## interface between Gd and H-terminated diamond(001)
ML-r2SCAN results
specific interface energy γ_i: 0.8 J/m^2

## interface between AuGa and InGaP2(001)
ML-r2SCAN results
specific interface energy γ_i: 0.6 J/m^2

## interface between Yb3Ge5 and ZnO(000-1)
ML-r2SCAN results
specific interface energy γ_i: -2.5 J/m^2

## interface between Ag3In and AlGaN2(0001)
ML-r2SCAN results
specific interface energy γ_i: 1.3 J/m^2

## interface between Y and 6H-SiC(000-1)
ML-r2SCAN results
specific interface energy γ_i: 0.7 J/m^2

## interface between NbCrN and Si(110)
ML-r2SCAN results
specific interface energy γ_i: 0.5 J/m^2

## Zr3Si2 on 3C-SiC(110)
ML-r2SCAN results
specific interface energy γ_i: 2.1 J/m^2

## interface between AgZn and CdSe(10-10)
ML-r2SCAN results
specific interface energy γ_i: 0.5 J/m^2

## interface between VPd3 and Si(110)
ML-r2SCAN results
specific interface energy γ_i: -0.9 J/m^2

## ScB2 on GaSb(110)
ML-r2SCAN results
specific interface energy γ_i: 1.2 J/m^2

## interface between YZn and BAs(110)
ML-r2SCAN results
specific interface energy γ_i: -1.0 J/m^2

## interface between MoN and BP(001)
ML-r2SCAN results
specific interface energy γ_i: -2.3 J/m^2

## interface between VGe2 and Cd2SeTe(001)
ML-r2SCAN results
specific interface energy γ_i: 1.1 J/m^2

## Ti3Pd5 on InGaP2(110)
ML-r2SCAN results
specific interface energy γ_i: 0.1 J/m^2

## Nb6C5 on InGaP2(001)
ML-r2SCAN results
specific interface energy γ_i: 0.7 J/m^2

## interface between TaSn2 and Ga2AsSb(001)
ML-r2SCAN results
specific interface energy γ_i: 0.8 J/m^2